These calculated values have been blurred a little, so none is exact.

For the Gibbs energy of GB segregation of the Pb impurity in Ag at T = 650 K, approximate r2SCAN yields about -0.42 eV.
For Co in Ir at 500 K, approximate r2SCAN gives the Gibbs energy of GB segregation as 0.0 eV.
Going by approximate r2SCAN, the Gibbs energy of GB segregation for the Sn impurity in Ni at T = 400 K should be -0.9 eV.
For the Tl impurity in Ag at T = 900 K, the approximate r2SCAN Gibbs energy of GB segregation is about -0.19 eV.
According to approximate r2SCAN, the Gibbs energy of GB segregation for Sc in hcp Co at 850 K equals about -0.2 eV.
As for the Na impurity in Ru at T = 800 K, the Gibbs energy of GB segregation with approximate r2SCAN comes out at about -0.9 eV.
Using approximate r2SCAN, we find that the Gibbs energy of GB segregation for the Tc impurity in Cu at T = 500 K is -0.33 eV.
The approximate r2SCAN result for the Gibbs energy of GB segregation of the Zn impurity in Ir at T = 900 K is about -0.32 eV.
We report the approximate r2SCAN Gibbs energy of GB segregation for P in Ta at 450 K as about -2.2 eV.
Property: Gibbs energy of GB segregation; system: the Ba impurity in Ta at T = 700 K; approximate r2SCAN value: about -1.39 eV.
The entry for Re in Ti at 750 K records the approximate r2SCAN Gibbs energy of GB segregation as about -0.67 eV.
The entry for the Ir impurity in Pt at T = 450 K records the approximate r2SCAN Gibbs energy of GB segregation as -0.2 eV.
In this work, the Gibbs energy of GB segregation for K in W at 700 K at the approximate r2SCAN level is -2.59 eV.
Method: approximate r2SCAN; property: Gibbs energy of GB segregation; structure: the B impurity in Co at T = 700 K; value: about -2.24 eV.
